Surrogate-model predictions

crystal & space group & case & functional & result \\
\hline
hexagonal La2O3 & - & F_O-Sn_La pair & ML-predicted HSE06 & binding energy of the 0 complex 0.35 eV \\
wurtzite AlN & - & nearest-neighbor pair of O on the N site and Na at an Al site & surrogate HSE06 & binding energy (positive if they attract) (Na_Al(-2) + O_N(+1) → Na_Al–O_N(-1)) 2.22 eV \\
zinc-blende InP & - & single Ca atom replacing In and Mg on the In sublattice on neighbouring sites & ML-estimated HSE06 & binding energy at E_F = the conduction band's bottom -0.31 eV \\
4H-SiC & P63mc & Sc_Si substitutional defect immediately neighbouring Se on the Si sublattice & surrogate HSE06 & energy gain upon Sc_Si(-1) + Se_Si(+1) → Sc_Si–Se_Si(0) 0.7 eV \\
2H-WSe2 & P63/mmc & substitutional Zr on the W site in the first coordination shell of O occupying one Se site & estimated HSE06 & complex binding energy for total charge -1 0.59 eV \\
monoclinic HfO2 & - & Li at an interstitial site next to substitutional B on the Hf site & ML-estimated HSE06 & binding energy (positive if they attract) (B_Hf(-2) + Li_i(0) → B_Hf–Li_i(-2)) 2.21 eV \\
litharge-type SnO & - & Sr on Sn's site next to interstitial C & surrogate HSE06 & neutral-state association energy 0.28 eV \\
beta-Ga2O3 & C2/m & Cl_O-Sr_Ga pair & ML-HSE06 & binding energy at E_F = the host's own trapped hole's level 0.11 eV \\
cubic Y2O3 & Ia-3 & nearest-neighbor pair of a cobalt interstitial and a zinc atom occupying an yttrium site & ML-predicted HSE06 & binding energy (positive if they attract) (Zn_Y(-3) + Co_i(0) → Zn_Y–Co_i(-3)) 0.97 eV \\
diamond cubic Si & Fd-3m & Ge_Si-Pd_Si complex & ML-estimated HSE06 & complex binding energy, Ge_Si(0) + Pd_Si(-1) → Ge_Si–Pd_Si(-1) 0.01 eV \\
InGaZnO4 & P2/m & one Lu atom in place of a host In atom in the first coordination shell of an empty Zn lattice site, an ordered alloy & ML-estimated HSE06 & binding energy (positive if they attract) (Fermi level at mid-gap) 0.09 eV \\
rock-salt MgO & - & Be interstitial next to the Na_Mg substitutional defect & estimated HSE06 & E_B (neutral) 5.58 eV \\
rutile SnO2 & - & complex of B at a Sn site and C at a Sn site & ML-estimated HSE06 & binding energy of the complex formed via B_Sn(0) + C_Sn(+1) → B_Sn–C_Sn(+1) 1.37 eV \\
h-BN & P63/mmc, hexagonal & iron interstitial next to a vanadium interstitial & ML-HSE06 & binding energy (positive if they attract) (Fe_i(0) + vanadium_i(-1) → Fe_i–vanadium_i(-1)) 2.63 eV \\
quartz-type GeO2 & - & nearest-neighbor pair of substitutional tungsten on the germanium sublattice and silver at a germanium site & surrogate HSE06 & defect-pair binding energy for Ag_Ge(-3) + W_Ge(0) → Ag_Ge–W_Ge(-3) 0.68 eV \\
cubic GaAs & - & 1NN complex of an extra Mn atom between lattice sites with F occupying one As site & estimated HSE06 & binding energy (positive if they attract) (F_As(0) + Mn_i(0) → F_As–Mn_i(0)) 1.28 eV \\